ML estimates.

Cr2Mn2Ni2O9 (space group P-3c1) / ML-hybrid DFT (HSE06) / estimated band gap: 2.7 eV